ML estimates for materials that may not exist.

ML-r2SCAN + SOC gives tetragonal CaNH [#107] a r2SCAN gap with the coupling of 2.40 eV.
ML-r2SCAN shifted to the HSE06 gap + SOC predicts that Na2BiInS4 [P2/m] has a refractive index at 589 nm of 3.07.
ML-DFT-r2SCAN gives trigonal Sc4CaBaO8 [#162] a zero point energy of 62.4 meV/atom.
ML-r2SCAN+rVV10 with HSE06 band edges gives an Er atom occupying an In lattice site in tetragonal In2AgAsS2 [#119] (Δμ at the growth limit of lowest defect ΔHf) (remark: further charges may be stable) a formation energy with Fermi level at valence band top (charge 0) of 1.40 eV.
ML-DFT-r2SCAN predicts that tetragonal Sr9Zn3P6Au8 [#123] has a Young's modulus of 75 GPa.
ML-DFT-r2SCAN predicts that Zr3TeO8 [P21/c] has an electronic polarisability of 20.9 Å³ per formula unit.
ML-r2SCAN+rVV10 gives monoclinic V2O5 (001) grown on cubic Rb2O (111) a shortest distance across of 2.67 Å.
ML-DFT-r2SCAN gives tetragonal IrRuMn6 [#123] an interband ε2 (2 eV) of 31.8.
ML-r2SCAN+rVV10 gives tetragonal Ag3AcSrSb13 [#139] (remark: probably metallic, and in good metals electrons carry most of the heat) a minimum lattice thermal conductivity of 0.406 W/(m K).
ML-DFT-r2SCAN predicts that Sc4Mg3Au2 [P-3m1] has a wavelength (dip in reflectance) of 449 nm.
ML-DFT-r2SCAN gives orthorhombic Au2Ag2Zn3Y2La [#65] an interband ε2 (0.5 eV) of 99.
ML-r2SCAN+U gives orthorhombic SnCoMgO4 [#74] a hole density of states mass of 6.4 m_e.
ML-HSE06 + SOC gives a Ge0.25Sn0.75/Si heterostructure on a (001) Si0.875Sn0.125 substrate a predicted first layer's gap of 0.189 eV.
ML-r2SCAN + SOC gives monoclinic C14H9CuN6Ga [#15] a valence spin splitting of 0.00 meV.
ML-DFT-r2SCAN predicts that hexagonal O3NiIn3Ge2 [#189] has a hydrostatic bulk modulus of 92 GPa.
ML-HSE06+D3 gives orthorhombic YZnON [#26] a volume of 13.5 Å³ per atom.